Compound  Space group  System  Theory  Remark  Result
NbNi5P  P4/mmm  -  ML-r²SCAN  -  compression modulus 215 GPa
rhombohedral Mn3Mg8O11 (0001) surface  R-3m, rhombohedral  from the bulk band edges  ML-r2SCAN+U  -  valence band maximum below the vacuum level 3.7 eV
rhombohedral AlGa4Sb5  R3m, rhombohedral  zirconium atom occupying an aluminum lattice site (Zr_Al)  ML-HSE06  further charges may be stable  (1+/0) thermodynamic transition level above the valence band edge 0.5 eV
monoclinic Hf3InLaSr5Ge2O18  C2, monoclinic  -  ML-HSE06  -  estimated energy gap 5.6 eV
Al (100)–SnSe monolayer interface  -  -  ML-r2SCAN+rVV10  -  rigid work of separation 0.6 J/m2
La2Zn4In3Ga  P-4m2  -  ML-r²SCAN  -  plasma frequency ω_p 4.4 eV
a-Bi2O3–ZrO2–TiO2–PbO (27.4 mol% Bi2O3, 48.4 mol% ZrO2, 12.7 mol% TiO2, 11.5 mol% PbO)  -  -  ML-r2SCAN+rVV10  a learned potential made the glass  formation energy per atom -2.5 eV atom⁻¹
CoAl(110) on HfSiO4(101) (zircon structure)  -  -  ML-r2SCAN+rVV10 with HSE06 band edges  -  electron injection barrier 3.5 eV
Rh alloyed with K (T = 650 K)  -  -  ML-r²SCAN  -  segregation free energy at grain boundaries (ΔF_seg) -1.7 eV
zircon-type TaBO4 (110) covered by tetragonal Cu2ZnSiTe4 (110)  -  -  ML-r2SCAN+rVV10 with HSE06 band edges  -  VBM of Cu2ZnSiTe4 relative to TaBO4 4.3 eV
As3Co2Cu2Sb4  R-3m  (0001) surface  ML-r²SCAN  -  WF 4.6 eV
monolayer PdSe2 on AuAl2(111)  -  -  ML-r2SCAN+rVV10 with HSE06 band edges  this method failed a lab check  electron injection barrier 0.9 eV
orthorhombic Zn2SiO4 (zinc silicate)  Pnma, orthorhombic  niobium atom occupying a silicon lattice site (Nb_Si)  ML-HSE06  further charges may be stable  (0/1-) thermodynamic transition level above the valence band edge 5.0 eV
cubic magnesium hexafluorozirconate (311) surface  -  from the bulk band edges  ML-r²SCAN  -  valence band maximum below the vacuum level 10.9 eV
orthorhombic Pd3P4  Cmcm, orthorhombic  -  ML-r²SCAN  -  shear modulus μ 48 GPa
Ba3NTe  P63/mmc  -  ML-r2SCAN+rVV10  -  E_form -1.2 eV atom⁻¹